Estimated by a model fitted to DFT

Task: estimate the ML-estimated r²SCAN+rVV10 result for R-3 ZnPtF6(01-12) on R-3 MgTiO3(01-12).
Answer: work of separation 1.3 J/m²

Q: What does ML-estimated r²SCAN+rVV10 give for Ga(010) on Ta-terminated Ta2N(10−11) (remark: this method has passed no lab check, and failed one on pairs that react)?
A: The work of separation is 3.83 J/m².